Surrogate-model predictions for real and hypothetical materials (not calculations).

Crystal & Symmetry & System & Method & Remark & Result \\
\hline
Ge$_{7}$O$_{19}$V$_{6}$ & P$\bar{1}$, #2 & - & ML-HSE & - & electronic permittivity 4.93 \\
GaLa$_{3}$O$_{6}$ & Pna2$_{1}$, #33 & - & ML-r²SCAN & - & estimated band gap 4.44 eV \\
a-SiO$_{2}$/largely disordered Al$_{3}$Pt interface & - & - & ML-r²SCAN & a learned potential made the glass; this method failed a lab check & effective work function 3.86 eV \\
Mg$_{2}$O$_{4}$SeZn$_{3}$ & I$\bar{4}$m2, #119 & (001) slab, from the bulk band edges & ML-r²SCAN & - & ionization potential 6.09 eV \\
Mg$_{3}$Na$_{8}$O$_{24}$PdSe$_{8}$ & P$\bar{1}$, #2 & - & ML-r²SCAN & - & static dielectric constant 7.6 \\
Cs3Co(CO2)6 & Fm-3 & (110) surface, from the bulk band edges & ML-r2SCAN+U & - & ionization potential 6.00 eV \\
LaMg3Si2 & C2/m & (201) surface & an ML model of the study of adsorption in HSE06 (starting from r2SCAN's structures) & - & adsorption energy of O by HSE06 -2.01 eV \\
CdTe & P6422 & Mn on Cd's site, in the growth that favours it most & ML-r2SCAN+rVV10 with HSE06 band edges & further charges may be stable & formation energy with Fermi level in mid gap 0.01 eV \\